ML-r²SCAN gives BaPd3AsP (space group No. 63) a formation energy from the elements of -0.77 eV/atom.
ML-r²SCAN predicts that NbRuGa (space group No. 194) has a formation energy from the elements of -0.37 eV/atom.
ML-r²SCAN predicts that Zr4MoN2 (space group No. 139) has a formation energy from the elements of -1.13 eV/atom.
ML-r²SCAN predicts that Mg2Zr3Ni2Au (space group No. 6) has a formation energy from the elements of -0.37 eV/atom.